Estimates, from a fitted model

For each compound: ML-estimated volume per atom [Å³]; ML-estimated room-temperature thermal conductivity [W/(m K)]; ML-estimated formation enthalpy [eV atom⁻¹]; ML-estimated bulk modulus [gigapascals]
O₇Rb₂Si₂Zr 14.71 2.11 -3.14 76
Mo₅Sr₆N 30.1 2.59 -0.02 36.8
YbH₄CBr 12.92 2.03 -0.70 22.6
Cs₂SiCl₆ 30.2 0.61 -1.90 10.6
zirconium(IV) iodide 41.2 0.75 -1.01 11.1
K4MgMo3O12 16.80 1.78 -2.29 33.3
H₈WN₂Cl₆ 14.44 1.63 -0.70 14.4
KH2C3ClO3 13.14 1.65 -0.90 14.6
Se₂MoO₇ 14.20 2.09 -1.27 32.7
Mn₄Hf₃Si₆ 14.01 4.86 -0.63 164
YCsS₂ 28.8 2.26 -2.17 46.1
Sn₁₃Sr 27.9 17.1 -0.16 46.2
Ba2MgAs2O8 15.11 2.05 -2.56 71
Cu₃ZrRb₂F₁₂ 15.35 1.47 -2.74 32.4
Rb₂SCl₆ 27.2 0.83 -1.18 16.0
IrCuI₂ 26.1 2.04 -0.15 34.9